{"formula": "LaZrBO5", "sg": "P31, no. 144", "case": "F_O defect", "xc": "ML-DD-RSH-CAM", "remark": "further charges may be stable", "charge-state transition level (−/0) referenced to the VBM [eV]": 6.56}
{"formula": "ZnAlAsSe", "sg": "R3m", "case": "W on Zn's site", "xc": "ML-HSE06 hybrid DFT", "remark": "further charges may be stable", "charge-state transition level (−/0) referenced to the VBM [eV]": 2.08}
{"formula": "α-trigermanium tetranitride", "case": "Mg_Ge defect", "xc": "ML-r2SCAN with HSE06 band edges", "remark": "further charges may be stable", "charge-state transition level (−/0) referenced to the VBM [eV]": 1.06}
{"formula": "X1 phase yttrium monosilicate", "case": "N_O defect", "xc": "ML-HSE06 hybrid DFT", "remark": "further charges may be stable", "charge-state transition level (−/0) referenced to the VBM [eV]": 2.20}
{"formula": "Mg2Si", "sg": "Fm-3m", "case": "Al on Mg's site", "xc": "ML-HSE06 hybrid DFT", "remark": "further charges may be stable", "charge-state transition level (−/0) referenced to the VBM [eV]": 0.78}
{"formula": "LiCuInGaS4", "sg": "C2/c, no. 15", "case": "V_S defect", "xc": "ML-DD-RSH-CAM", "remark": "further charges may be stable", "charge-state transition level (−/0) referenced to the VBM [eV]": 2.71}
{"formula": "monocalcium silicate (CaSiO3)", "sg": "P21/c, no. 14", "case": "Au_O defect", "xc": "ML-HSE06 hybrid DFT", "remark": "further charges may be stable", "charge-state transition level (−/0) referenced to the VBM [eV]": 4.23}
{"formula": "Zn3BeTe4", "sg": "C2, no. 5", "case": "V_Be defect", "xc": "ML-r2SCAN+rVV10 with HSE06 band edges", "remark": "further charges may be stable", "charge-state transition level (−/0) referenced to the VBM [eV]": 0.21}
{"formula": "Zn(NH3)CO3", "sg": "Pna21", "case": "Ag on Zn's site", "xc": "ML-HSE06 hybrid DFT", "remark": "further charges may be stable", "charge-state transition level (−/0) referenced to the VBM [eV]": 2.36}
{"formula": "RbPd2Te3", "sg": "R-3m", "case": "Te vacancy", "xc": "ML-HSE06 hybrid DFT", "remark": "further charges may be stable", "charge-state transition level (−/0) referenced to the VBM [eV]": 0.85}
{"formula": "strontium trisulfide (SrS3)", "sg": "Aea2, no. 41", "case": "Bi_S defect", "xc": "ML-HSE06 hybrid DFT", "remark": "further charges may be stable", "charge-state transition level (−/0) referenced to the VBM [eV]": 0.89}
{"formula": "CaYAuTeSe2", "sg": "Cmcm, no. 63", "case": "Zr_Y defect", "xc": "ML-r2SCAN+rVV10 with HSE06 band edges", "remark": "further charges may be stable", "charge-state transition level (−/0) referenced to the VBM [eV]": 1.36}
{"formula": "ordered In0.75Al0.25P", "sg": "P-43m, no. 215", "case": "Mg_Al defect", "xc": "ML-r2SCAN with HSE06 band edges", "remark": "further charges may be stable", "charge-state transition level (−/0) referenced to the VBM [eV]": 0.08}
{"formula": "Cu2MgSiSe2S2", "sg": "Fmm2", "case": "P on Se's site", "xc": "ML-HSE06 hybrid DFT", "remark": "further charges may be stable", "charge-state transition level (−/0) referenced to the VBM [eV]": 0.77}
{"formula": "BaGaF5", "sg": "P212121, no. 19", "case": "Mg_Ga defect", "xc": "ML-DD-RSH-CAM", "remark": "further charges may be stable", "charge-state transition level (−/0) referenced to the VBM [eV]": 4.42}
{"formula": "Li13ScHf5N12", "sg": "P31m, no. 157", "case": "C_N defect", "xc": "ML-HSE06 hybrid DFT", "remark": "further charges may be stable", "charge-state transition level (−/0) referenced to the VBM [eV]": 0.76}
{"formula": "Ga4GeSb2Te", "sg": "I-42m", "case": "Co on Ga's site", "xc": "ML-r2SCAN+rVV10 with HSE06 band edges", "remark": "further charges may be stable", "charge-state transition level (−/0) referenced to the VBM [eV]": 0.15}
{"formula": "ScSbS3", "sg": "R32, no. 155", "case": "Zr_Sc defect", "xc": "ML-DD-RSH-CAM", "remark": "further charges may be stable", "charge-state transition level (−/0) referenced to the VBM [eV]": 1.57}
{"formula": "BaAuSF", "sg": "Cmme, no. 67", "case": "O_F defect", "xc": "ML-HSE06 hybrid DFT", "remark": "further charges may be stable", "charge-state transition level (−/0) referenced to the VBM [eV]": 0.01}
{"formula": "MgBeSe2", "sg": "F222, no. 22", "case": "Be_Se defect", "xc": "ML-HSE06 hybrid DFT", "remark": "further charges may be stable", "charge-state transition level (−/0) referenced to the VBM [eV]": 2.87}
{"formula": "Cs2Te3", "sg": "Cmc21, no. 36", "case": "H_Te defect", "xc": "ML-HSE06 hybrid DFT", "remark": "further charges may be stable", "charge-state transition level (−/0) referenced to the VBM [eV]": 1.04}
{"formula": "RbPaCr2TeSeO12", "sg": "C2, no. 5", "case": "N_O defect", "xc": "ML-HSE06 hybrid DFT", "remark": "further charges may be stable", "charge-state transition level (−/0) referenced to the VBM [eV]": 2.02}
{"formula": "boron disulfide (BS2)", "sg": "P21/c, no. 14", "case": "N_S defect", "xc": "ML-HSE06 hybrid DFT", "remark": "further charges may be stable", "charge-state transition level (−/0) referenced to the VBM [eV]": 1.12}
{"formula": "ScSiTe3", "sg": "P-31m, no. 162", "case": "Sb_Te defect", "xc": "ML-r2SCAN+rVV10 with HSE06 band edges", "remark": "further charges may be stable", "charge-state transition level (−/0) referenced to the VBM [eV]": 0.53}